These calculated values have been blurred a little, so none is exact

{"compound": "alpha-quartz SiO2", "system": "single N atom replacing O paired with P substituting for Si at nearest-neighbour distance", "method": "approximate HSE06", "binding energy of the +1 complex [eV]": -0.11}
{"compound": "tetragonal SnO", "system": "F substituting for O paired with a H interstitial", "method": "approximate HSE06", "stabilization energy of the pair in F_O(+1) + H_i(+1) → F_O–H_i(+2) [eV]": 0.01}
{"compound": "4H-SiC", "system": "nearest-neighbour configuration of one C atom in an interstitial position and an extra N atom between lattice sites", "method": "approximate HSE06", "remark": "N_i can rearrange into a lower defect", "binding energy (Fermi level at mid-gap) [eV]": 4.74}
{"compound": "bixbyite In2O3", "space_group": "Ia-3", "system": "C at an O site paired with a F atom at an interstitial site", "method": "approximate HSE06", "remark": "C_O–F_i(+3) can rearrange into a lower defect; C_O–F_i(+3) may not be converged; the host may rearrange around C_O(+4); F_i can rearrange into a lower defect", "complex binding energy, C_O(+4) + F_i(-1) → C_O–F_i(+3) [eV]": 1.65}
{"compound": "monoclinic HfO2", "space_group": "P21/c", "system": "La_Hf-H_i complex", "method": "approximate HSE06", "complex binding energy, La_Hf(0) + H_i(+1) → La_Hf–H_i(+1) [eV]": 0.12}
{"compound": "α-Al2O3", "system": "Zn substituting for Al next to a missing O atom", "method": "approximate HSE06", "defect-pair binding energy for Zn_Al(-1) + v_O(0) → Zn_Al–v_O(-1) [eV]": 1.32}
{"compound": "rhombohedral perovskite LaAlO3", "system": "Ca_La substitution next to the Al vacancy", "method": "approximate HSE06", "binding energy (positive if they attract) (Fermi level at mid-gap) [eV]": -0.49}
{"compound": "beta-Si3N4", "space_group": "P63/m", "system": "P_Si-H_i complex", "method": "approximate HSE06", "binding energy (positive if they attract) (P_Si(-1) + H_i(-1) → P_Si–H_i(-2)) [eV]": 1.02}
{"compound": "β-Ga2O3", "system": "Si_Ga-H_i complex", "method": "approximate HSE06", "binding energy for E_F pinned at mid-gap [eV]": -0.33}
{"compound": "wurtzite ZnO", "space_group": "P63mc", "system": "N_O substitution beside Mg substituting for Zn", "method": "approximate HSE06", "binding energy for Mg_Zn(0) + N_O(0) → Mg_Zn–N_O(0) [eV]": 0.06}
{"compound": "zinc-blende CdTe", "system": "phosphorus in place of one tellurium atom paired with phosphorus at a tellurium site", "method": "approximate HSE06", "remark": "the host may rearrange around P_Te–P_Te(0)", "neutral complex dissociation energy [eV]": 1.07}
{"compound": "wurtzite GaN", "space_group": "P63mc", "system": "C on the Ga site paired with substitutional O on the N sublattice", "method": "approximate HSE06", "pair binding energy (C_Ga(+1) + O_N(+1) → C_Ga–O_N(+2)) [eV]": 0.86}
{"compound": "rutile GeO2", "space_group": "P42/mnm", "system": "nearest-neighbour configuration of N substituting for O and a single As atom replacing Ge", "method": "approximate HSE06", "remark": "As_Ge–N_O(+6) may not be converged; the host may rearrange around As_Ge–N_O(+6); N_O(+5) can rearrange into a lower defect; N_O(+5) may not be converged; the host may rearrange around N_O(+5)", "binding energy of the complex formed via As_Ge(+1) + N_O(+5) → As_Ge–N_O(+6) [eV]": -1.06}
{"compound": "germanium", "system": "Sb substituting for Ge and a single F interstitial on neighbouring sites", "method": "approximate HSE06", "binding energy evaluated at mid-gap [eV]": 0.17}
{"compound": "HfZrO4", "space_group": "Pc", "system": "complex of W replacing a Hf atom and an O_i interstitial, an ordered alloy", "method": "approximate HSE06", "fixed-charge binding energy (q = 0) [eV]": 1.16}
{"compound": "hafnon, HfSiO4", "system": "Si substituting for Hf paired with a H_i interstitial", "method": "approximate HSE06", "association energy for Si_Hf(+1) + H_i(+1) → Si_Hf–H_i(+2) [eV]": 0.44}
{"compound": "InGaZnO4", "space_group": "P2/m", "system": "first-neighbour pair formed by F substituting for O and the F_i defect, an ordered alloy", "method": "approximate HSE06", "remark": "F_i can rearrange into a lower defect", "binding energy with the Fermi level at the valence band's top [eV]": 0.24}
{"compound": "cuprite (Cu2O)", "system": "interstitial H next to interstitial H", "method": "approximate HSE06", "pair binding energy (H_i(0) + H_i(+1) → H_i–H_i(+1)) [eV]": 0.35}
{"compound": "cubic Sc2O3", "space_group": "Ia-3", "system": "Mg_Sc-V_O complex", "method": "approximate HSE06", "binding energy of the complex formed via Mg_Sc(-1) + v_O(0) → Mg_Sc–v_O(-1) [eV]": 0.01}
{"compound": "2H-WSe2", "space_group": "P63/mmc", "system": "complex of the Re-on-W substitution and the N-on-Se substitution at nearest-neighbour separation", "method": "approximate HSE06", "remark": "the donor level of Re_W is probably too deep", "binding energy, neutral complex from neutral partners [eV]": 1.3}
{"compound": "zinc-blende SiGe", "system": "phosphorus substituting for silicon paired with a vacant germanium site, an ordered alloy", "method": "approximate HSE06", "remark": "P_Si–v_Ge(0) can rearrange into a lower defect; P_Si(+1) can rearrange into a lower defect; v_Ge(-1) can rearrange into a lower defect", "binding energy of the complex formed via P_Si(+1) + v_Ge(-1) → P_Si–v_Ge(0) [eV]": 1.43}
{"compound": "MgO", "space_group": "Fm-3m", "system": "Ga_Mg substitutional defect and a vacancy left by a missing Mg atom side by side", "method": "approximate HSE06", "binding energy of the pair in charge state 0 [eV]": 0.52}
{"compound": "bulk 2H-MoS2", "system": "nearest-neighbor pair of Ti on the Mo site and a F atom occupying a S site", "method": "approximate HSE06", "binding energy (positive if they attract) (Fermi level at mid-gap) [eV]": 1.43}
{"compound": "C-type Y2O3", "system": "vacancy left by a missing O atom and substitutional N on the O site on neighbouring sites", "method": "approximate HSE06", "remark": "N_O–v_O(+5) may not be converged", "defect-pair binding energy for N_O(+3) + v_O(+2) → N_O–v_O(+5) [eV]": -0.94}